## TiAl on 3C-SiC(110)
ML-r²SCAN results
interfacial energy γ: 1.66 J/m^2

## Y₅Sn₃/Ge(001) metal-semiconductor junction
ML-r²SCAN results
interfacial energy γ: -0.48 J/m^2

## ZrNi₂Ga/GaP(110) metal-semiconductor junction
ML-r²SCAN results
interfacial energy γ: 0.41 J/m^2

## ScIr/Ga₂AsP(110) metal-semiconductor junction
ML-r²SCAN results
interfacial energy γ: 0.52 J/m^2

## Y₅Ge₃/ZnO(0001) metal-semiconductor junction
ML-r²SCAN results
interfacial energy γ: -4.35 J/m^2

## TaPt₃/Si(111) metal-semiconductor junction
ML-r²SCAN results
interfacial energy γ: 0.18 J/m^2

## Mo2B on Si(110), with segregated La
ML-r²SCAN results
interfacial energy γ: 0.79 J/m^2

## CuGa₂/Cd₂SeTe(110) metal-semiconductor junction
ML-r²SCAN results
interfacial energy γ: 0.61 J/m^2

## ScCu₂Ga/InAs(001) metal-semiconductor junction
ML-r²SCAN results
interfacial energy γ: -0.11 J/m^2

## Pd5In3 on InGaP2(001)
ML-r²SCAN results
interfacial energy γ: 0.73 J/m^2

## AuGa₂/CdTe(001) metal-semiconductor junction
ML-r²SCAN results
interfacial energy γ: 0.53 J/m^2

## Ta₂AlC/InGaAs₂(001) metal-semiconductor junction
ML-r²SCAN results
interfacial energy γ: 0.59 J/m^2